Task: estimate the ML-r2SCAN+rVV10 with HSE06 band edges result for Rb2PtS2(011) with a SrCu2O2(100) overlayer.
Answer: valence band offset Ev(SrCu2O2) − Ev(Rb2PtS2) -0.11 eV

Q: What does ML-r2SCAN+rVV10 give for Ag(111) deposited on Nb2O5(110) (B-type pentoxide type) (remark: this method failed a lab check)?
A: The work of separation is 0.74 J m-2.

Q: What does ML-r2SCAN+rVV10 give for Tl(0001) deposited on Li2O(110) (antifluorite type) (remark: this method failed a lab check)?
A: The work of separation is 0.55 J m-2.

Q: What does ML-r²SCAN give for Ga2Y5As in I4/mcm, No. 140?
A: The intrinsic resistivity at 300 K is 144 μΩ cm.

Task: estimate the ML-r2SCAN+rVV10 with HSE06 band edges result for Cl vacancy in AgC6Cl5 in Cmcm (remark: further charges may be stable).
Answer: acceptor level (-/0) above Ev 2.52 eV

Task: estimate the ML-r2SCAN+rVV10 result for a neutral Ag vacancy (V_Ag) in ZnAg2SiPo2S2 in Fmm2, No. 42 (Ag-rich).
Answer: ΔEf -0.03 eV

Q: What does ML-r2SCAN with HSE06 band edges give for W on Nb's site in GaNbO4 in C2/m (remark: further charges may be stable)?
A: The donor level (0/+) above Ev is 4.07 eV.

Q: What does ML-r2SCAN+rVV10 with HSE06 band edges give for monolayer Bi2Se3 on Pb(110) (remark: this method failed a lab check)?
A: The n-type barrier height is -0.84 eV.

Q: What does ML-HSE give for a-Ge18As12Se46S24 (remark: a learned potential made the glass)?
A: The estimated electronic band gap ignoring tail states is 2.57 eV.

Q: What does ML-r2SCAN+rVV10 give for CuNaTe2(001) in P4/nmm, No. 129?
A: The surface energy is 0.29 J m-2.

Task: estimate the ML-DD-RSH-CAM with spin-orbit coupling result for LaCa3P3 in P213, No. 198.
Answer: estimated electronic band gap 1.77 eV

Q: What does ML-r2SCAN+rVV10 with HSE06 band edges give for the CoGe2(110)/TiO2(110) (P42/mnm) interface (remark: this method failed a lab check)?
A: The n-type barrier height is 0.44 eV.